Estimates, from a fitted model

Columns: ML-estimated band gap [eV]; ML-estimated Debye temperature [K]; ML-estimated static dielectric constant; ML-estimated shear modulus [GPa]; ML-estimated highest phonon frequency [cm⁻¹]
H$_4$SNBrO$_6$: 3.93 235 5.2 6.8 3515
K3RhCa6N6 [Pbcn]: 0.90 343 13 25.8 706
Rb2Li0.3K0.7VSe4: 1.74 146 8 7.0 416
Co2Se3S7.2N0.8: 1.61 215 8 12.4 848
Sr4Pr4Tl6Si4O27: 2.83 359 18 53 856
SmBaTeO: 1.92 182 16 24.4 407
Cs$_2$AgBiBr$_{5.88}$I$_{0.12}$: 2.16 136 13 8.8 178
CuLi$_3$O$_3$: 1.78 515 9 37.7 688
As$_8$O$_9$: 3.64 226 8.0 11.3 751
In$_{1.43}$O$_3$Y$_{0.57}$: 3.41 434 11 64 639
Bi$_{13}$K$_9$O$_{24}$: 2.75 199 15 17.5 584
MgS$_{0.74}$F$_{0.26}$: 5.08 531 13 49.8 339
Ag$_6$AlNaSe$_5$: 1.23 166 13 13.7 342
Cu0.9Mn0.1AlBr4: 4.29 153 5.1 8.6 375
Al$_{0.95}$B$_{0.05}$N: 5.95 954 10 132 843
Tl$_{0.9}$In$_{0.81}$Sn$_{0.19}$Se$_2$: 1.67 148 27 13.3 229
Ta$_2$BaP$_2$O$_{11}$: 4.03 399 31 54 1255
CsSnCl$_{0.05}$Br$_{2.95}$: 1.86 139 30 8.6 101
Cd$_{0.2}$Ca$_{0.8}$ErAgSe$_3$: 1.99 217 15 26.3 206
V$_2$K$_3$AsSe$_{11}$: 1.26 167 11 8.9 382
ZnGeAsP: 1.74 365 13 45.6 372
Ag3KO4Pb: 1.29 185 11 16.1 549
CaN: 0.85 457 13 38.8 1076
Pd$_2$LuSeBr$_5$: 1.79 136 7.9 9.4 275
BaIn$_{1.94}$Ga$_{0.06}$Se$_4$: 2.55 184 11 16.3 249
potassium holmium silver selenide (K$_2$Ho$_3$AgSe$_6$) [No. 15]: 2.10 212 12 23.5 194
Cs$_2$Sb$_2$Cl$_6$: 2.38 158 15 7.7 286
Al0.98In0.02Sb: 1.67 291 12 30.6 332
Bi$_2$AlS$_4$Cl: 1.52 219 41 22.0 425
Mg$_2$NP$_3$O$_{12}$ [P6$_3$/m]: 5.62 521 5.2 32.8 1493
Cu$_{0.98}$La$_{0.02}$O: 1.25 363 13 40.3 564
Cu$_2$BaSiS$_4$: 3.16 317 10 30.5 520